Estimated by a model fitted to DFT

{"compound": "TiAl(001) grown on Al(111)", "method": "ML-estimated r2SCAN+rVV10", "interfacial work of separation [J m-2]": 3.94}
{"compound": "NbSe2(0001) grown on PtTe2(0001)", "method": "ML-estimated r2SCAN+rVV10", "interfacial work of separation [J m-2]": 0.39}
{"compound": "Pt2Si(101) grown on Te2SO7(110)", "method": "ML-estimated r2SCAN+rVV10", "remark": "this method failed a lab check: work of separation", "interfacial work of separation [J m-2]": 0.69}
{"compound": "ZrGe2(021) grown on Nb3B2(100)", "method": "ML-estimated r2SCAN+rVV10", "interfacial work of separation [J m-2]": 3.07}
{"compound": "Pm-3m YbIn(100) on I4/mmm TiGa3(112)", "method": "ML-estimated r2SCAN+rVV10", "interfacial work of separation [J m-2]": 2.13}
{"compound": "NbSi2(0001) grown on Pd(111)", "method": "ML-estimated r2SCAN+rVV10", "interfacial work of separation [J m-2]": 4.87}
{"compound": "Au(110) grown on CoSi2(111)", "method": "ML-estimated r2SCAN+rVV10", "interfacial work of separation [J m-2]": 2.41}
{"compound": "CaF2(111) grown on NaHoS2(0001)", "method": "ML-estimated r2SCAN+rVV10", "interfacial work of separation [J m-2]": 0.49}
{"compound": "Ga(010) on a Li2SiO3(100) substrate", "method": "ML-estimated r2SCAN+rVV10", "remark": "this method failed a lab check: a work of adhesion's change between two substrates", "interfacial work of separation [J m-2]": 0.28}
{"compound": "TiN(001) on a B2O3(01−11) substrate", "method": "ML-estimated r2SCAN+rVV10", "remark": "this method failed a lab check: a work of adhesion's change between two substrates", "interfacial work of separation [J m-2]": 0.83}
{"compound": "CuInO2(01-12) grown on ZnSe(100)", "method": "ML-estimated r2SCAN+rVV10", "interfacial work of separation [J m-2]": 0.65}
{"compound": "hexagonal NbN(10-12) grown on Ir3Si4(100)", "method": "ML-estimated r2SCAN+rVV10", "interfacial work of separation [J m-2]": 4.21}